All results below come from a machine-learned surrogate that estimates what the named method would give; none is a calculation or measurement. Some random noise has been added.

For Ag substituting for Ge and the Br-on-Si substitution in adjacent positions in the SiGe, ordered as zinc blende (the real alloy is random) lattice, the pair binding strength (energy by which the neutral pair lies below its separate neutral constituents) at the surrogate HSE06 level of theory is 2.6 eV.
Applied to the defect in germanium made by adding an extra Zn atom between lattice sites to a dopant-vacancy complex of composition Al4V (remark: all defects neutral), surrogate HSE06 gives the incremental interstitial binding energy as 2.0 eV.
Surrogate HSE06 | a vacancy decorated with one Sb on adjacent substitutional sites in silicon with a single Nb interstitial attached (remark: all defects neutral) | stepwise interstitial binding energy | 2.79 eV
According to surrogate HSE06, the attachment energy (one extra neutral interstitial joining a neutral cluster, positive if bound) for the Cu interstitial trapped by a vacancy with two B on neighbouring lattice sites in silicon equals 3.03 eV.
With exchange and correlation described by surrogate HSE06, the neutral-pair binding energy (positive when the pair is more stable than its separate neutral parts) for S substituting for Si and interstitial Zn in adjacent positions in the SiGe, ordered as zinc blende (the real alloy is random) lattice is about 1.9 eV.
With exchange and correlation described by surrogate HSE06, the interstitial trapping energy (energy before capture minus energy after, neutral charge states throughout) for the C interstitial bound to a vacant site bordered by four Mg in substitutional positions in Si (Fd-3m) is 1.8 eV.
For a system consisting of the defect in germanium made by adding interstitial Ru to a vacancy with one Si on neighbouring lattice sites, the surrogate HSE06 attachment energy (one extra neutral interstitial joining a neutral cluster, positive if bound) is 4.6 eV.
Surrogate HSE06 puts the neutral binding energy (referenced to the two isolated neutral defects, positive if pairing is favoured) for the 1NN complex of the S_i defect with the Mn_i defect in Ge (Fd-3m) at about 1.7 eV.
For Zr on the Ge sublattice adjacent to an extra B atom between lattice sites in germanium, the pair binding strength (energy by which the neutral pair lies below its separate neutral constituents) at the surrogate HSE06 level of theory is 1.9 eV.
The surrogate HSE06 prediction for the neutral-pair binding energy of the nearest-neighbour configuration of W on the Si sublattice and a single Y atom replacing Si in Si (Fd-3m) is 2.5 eV.
Within the surrogate HSE06 approximation, the stepwise interstitial binding energy for the complex formed when interstitial Nb joins the vacancy-dopant cluster As2V in silicon (remark: all defects neutral) takes the value about 2.3 eV.
Next is the O-on-Ge substitution immediately neighbouring an extra Ti atom between lattice sites in Ge (Fd-3m) (remark: all defects neutral), where surrogate HSE06 puts the pair binding energy at 3.15 eV.
Surrogate HSE06 pairwise binding energy for germanium containing interstitial Ti and interstitial Ag as nearest neighbours (remark: all defects neutral): about 0.6 eV.
For reference, the surrogate HSE06 full dissociation energy (cost of separating the cluster into a vacancy and individual dopants, all neutral) for a monovacancy with two Bi and two Ge substituted in its first shell in Si is 4.78 eV.
